Machine-learning estimates, not calculations

According to ML-r2SCAN+rVV10, cubic La(111) on MgB₂(101̄1) has a work of separation of 2.4 J/m².

According to ML-r2SCAN+rVV10, Pd₇Se₄(010) on Os(101̄1) has a work of separation of 3.34 J/m².